Estimated by a model fitted to DFT

Calculations on Ba_i in the +2 charge state in rhombohedral LaAlO3 with surrogate r2SCAN yield an energy barrier for diffusion (excluding formation) of 1.83 eV.

With ML-estimated HSE06, we obtain for the Ca_Ga-W_In complex in InGaZnO4 (space group P2/m) (an ordered alloy) (remark: shallow levels aren't counted) a location of ε(+1/0) above the valence band edge of 2.93 eV.

Calculations on a complex of a Ga_B substitution and a Hf atom occupying a B site in zinc-blende BAs with surrogate HSE06 yield a binding energy, neutral complex from neutral partners of -0.06 eV.

Calculations on the Cr interstitial with charge +1 in bulk 2H-WSe2 with estimated HSE06 yield a migration enthalpy of 0.85 eV.

Calculations on a substitutional palladium impurity next to vanadium in an interstitial position in silicon (Si) with ML-estimated HSE (remark: shallow levels aren't counted) yield a (1+/0) level relative to the valence band maximum of 0.64 eV.

With surrogate HSE06, we obtain for the nearest-neighbour configuration of one Mn atom in an interstitial position and one Co atom in an interstitial position in quartz-type GeO2 (remark: shallow levels aren't counted) a +3/+2 level relative to the VBM of 2.02 eV.

Calculations on one Al atom in place of a host Ti atom as a nearest neighbour of Cl at a site normally held by O in tetragonal SrTiO3 (space group I4/mcm) with ML-predicted HSE06 (remark: shallow levels aren't counted) yield a thermodynamic charge transition level (+1/0) from the valence band of 0.39 eV.

Calculations on a complex of Cl substituting for C and a Co atom at an interstitial site in beta-SiC with ML-predicted HSE06 yield a binding energy (positive if they attract) (between neutral defects) of 0.27 eV.